Machine-learning estimates, not calculations

formula & case & method & result \\
\hline
ZnO & B_Zn + V_Zn complex in the -1 charge state, wurtzite & ML-predicted HSE06 & migration enthalpy 2.07 eV \\
SiC & +2 state of vacancy-assisted Mo on Si sites (with V_Si), 4H & estimated r2SCAN & hopping barrier for long-range diffusion 5.47 eV \\